Estimates, from a fitted model

compound | ML-estimated band gap [eV]
SiSbTe2.76S0.24 = 0.68
Na2EuSiS4 = 2.6
strontium rhenium molybdenum oxide Sr8Re2Mo3O24 = 2.8
BaSmSi2O6 = 6.1
Ba2Nd3As3O14 = 5.0
KSbAs1.95P0.05S6 = 2.1
Ge0.91Sn0.09S = 1.5
SrEr2Si3O10 = 6.9
Be2CuGeP4 = 1.2
Cs6SeI4 = 3.9
calcium yttrium nickel oxide CaY2NiO5 = 2.7
cesium copper sulfide CsCu3S2 = 1.6
Rb2SbMoCl11 = 2.2
Tb(AlS2)3 = 2.9
Cd2LuPO6 = 4.2
In1.2Ga0.8O3 = 3.3
Cs3Sn2I3Br14 = 1.9
strontium dysprosium niobium oxide Sr2DyNbO6 = 3.8
Li3YAs2O8 (P21) = 5.5
CsSmGeO4 = 5.2
potassium cadmium zinc oxide K2Cd0.9Zn0.1O2 = 2.8
Li2MgSiS4 = 4.2
Rb1.88Cs0.12SeO4 = 5.2
cesium lithium bismuth chloride Cs2LiBiCl6 = 3.5
aluminum mercury telluride Al2HgTe4 = 1.8
SnS1.1Te0.9 = 1.0
strontium barium gallium antimonide SrBa2Ga2Sb4 = 0.40
GaN0.85O0.15 (P63mc, #186) = 3.2
Na2CaGeS4 = 3.7
lithium silver sulfide LiAg3S2 = 1.3
BeAgAsO4 = 3.5
K2FeSiSe4 = 1.8